Estimated by a model fitted to DFT

film of Fe₃Si(110) [Fm3̄m] on BaO(100) [Fm3̄m] / ML-estimated r²SCAN+rVV10 (remark: this method failed a lab check: work of separation) / work of separation W_sep: 1.27 J/m²
film of V₃B₄(001) [Immm] on LaMg(100) [Pm3̄m] / ML-estimated r²SCAN+rVV10 / work of separation W_sep: 2.43 J/m²
Ca(001)/B-ended MoB₂(0001) stack / ML-estimated r²SCAN+rVV10 (remark: this method has passed no lab check, and failed one on pairs that react) / work of separation W_sep: 2.96 J/m²
film of TbMg(110) [Pm3̄m] on Ti₂AlN(0001) [P6₃/mmc] / ML-estimated r²SCAN+rVV10 / work of separation W_sep: 2.88 J/m²